Calculated results with some random noise added

HfO2 [P21/c, No. 14], Va_Hf-mediated In_Hf diffusion, monoclinic, charge state -5 / approximate HSE06 (remark: The guest and the vacancy have formal charges of one sign, so they may repel, and be kept together only by the definition) / migration barrier (along [0 0 1]): 2.81 eV
ZnTe [F-43m, No. 216], Va_Zn-mediated Na_Zn diffusion, zinc-blende, charge state -3 / approximate r²SCAN (remark: The guest and the vacancy have formal charges of one sign, so they may repel, and be kept together only by the definition; In r2SCAN a form with the empty site further from the guest, or the host further rearranged, lies up to 0.2 eV below the lowest compact form) / migration barrier (in all three dimensions): 1.28 eV
Y2O3 [Ia-3, No. 206], lithium hopping between interstitial positions, bixbyite, charge state +1 / approximate r²SCAN / migration barrier (in all three dimensions): 0.64 eV
ZrSiO4 [I41/amd, No. 141], germanium hopping between interstitial positions, zircon-type, charge state +4 / approximate r²SCAN (remark: r2SCAN's barrier changed by +0.51 eV from the smaller supercell to the larger, so it may not be converged in the cell's size) / migration barrier (along [0 0 1]): 1.12 eV